Estimates for ideal, clean interfaces

formula  method  remark  interfacial work of separation [J m-2]
tetragonal MnPt (001) deposited on hexagonal NiSb (10-10)  ML-r2SCAN+rVV10  -  2.57
orthorhombic HfSi2 (001) deposited on cubic VTc (110)  ML-r2SCAN+rVV10  -  4.4
cubic Al (111) deposited on tetragonal TaAs (001)  ML-r2SCAN+rVV10  -  4
orthorhombic NiB (110) deposited on orthorhombic CaTi2O4 (001)  ML-r2SCAN+rVV10  -  2.01
P4/mmm Ba2Nb5O9(001) on P6/mmm YSi2(10-11)  ML-r2SCAN+rVV10  -  0.93
Pm-3m ScAl3(100) on I4/mmm Hf3Te2(001)  ML-r2SCAN+rVV10  -  0.72
Re (0001)–ilmenite-structured MgTiO3 (10−14) interface  ML-r2SCAN+rVV10  this method failed a lab check: a work of adhesion's change between two substrates  1.42
Cmcm FeAl6(001) on I41/amd Sn(100)  ML-r2SCAN+rVV10  -  1.61
cubic Pb (110) deposited on rhombohedral RbTmS2 (10-14)  ML-r2SCAN+rVV10  this method failed a lab check: work of separation  0.56
hexagonal Be (0001) deposited on cubic Mo (100)  ML-r2SCAN+rVV10  -  4.25
Pbcn W2C(101) on Pbcn Mo2C(101)  ML-r2SCAN+rVV10  -  6.52
Fm-3m NdSb(100) on Pm-3n Mo3Ge(100)  ML-r2SCAN+rVV10  -  2.11
Pm-3m ScAl3(110) on I4/mcm Cr5B3(101)  ML-r2SCAN+rVV10  -  3.88
I4/m Nb5Se4(100) on I4/mcm Mo5Si3(100)  ML-r2SCAN+rVV10  -  1.78
P63/mmc PtSn(10-11) on I41/amd MoB(001)  ML-r2SCAN+rVV10  -  2.73
hexagonal ThIr5 (0001) deposited on tetragonal Y2BiO2 (001)  ML-r2SCAN+rVV10  -  3.63
cubic PtSn2 (110) deposited on cubic TbHg (111)  ML-r2SCAN+rVV10  -  2.12
In (101)–BN (110) (zinc blende type) interface  ML-r2SCAN+rVV10  this method failed its lab check  0.64
tetragonal CoPt (100) deposited on cubic RbCaF3 (110)  ML-r2SCAN+rVV10  this method failed a lab check: work of separation  0.88
trigonal PtS2 (0001) deposited on trigonal SrMg2Sb2 (0001)  ML-r2SCAN+rVV10  -  0.54
cubic Co2FeAl (100) deposited on cubic HoTl (100)  ML-r2SCAN+rVV10  -  3.69
Sc (0001)–TiO2 (110) (brookite type) interface  ML-r2SCAN+rVV10  this method failed a lab check: a work of adhesion's change between two substrates  3.55
Pm-3m TlBr(110) on Ibam SiSe2(010)  ML-r2SCAN+rVV10  -  0.21
P63/mmc La(0001) on Fm-3m BaS(100)  ML-r2SCAN+rVV10  this method failed a lab check: work of separation  0.81
Pt3Sn (111)–Si-ended X1 oxyorthosilicate-structured La2SiO5 (010) interface  ML-r2SCAN+rVV10  this method failed a lab check: a work of adhesion's change between two substrates  0.9
P63mc PbI2(0001) [4H polytype] on I41/amd NbBO4(110)  ML-r2SCAN+rVV10  -  0.19
cubic HfW2 (110) deposited on hexagonal MgB2 (10-11)  ML-r2SCAN+rVV10  -  4.22
tetragonal Nb4N5 (001) deposited on cubic Rb2TeCl6 (100)  ML-r2SCAN+rVV10  this method failed a lab check: work of separation  0.51
hexagonal TiB2 (10-11) deposited on hexagonal MoS2 (0001)  ML-r2SCAN+rVV10  this method failed a lab check: work of separation  0.75
cubic TbMg (100) deposited on tetragonal ZnSiAs2 (100)  ML-r2SCAN+rVV10  this method failed a lab check: work of separation  2.48
orthorhombic BaPd (010) deposited on hexagonal V2AlC (0001)  ML-r2SCAN+rVV10  -  1.69
P6/mmm SrAg5(11-21) on P21/m TiS3(10-1)  ML-r2SCAN+rVV10  this method failed a lab check: work of separation  1.15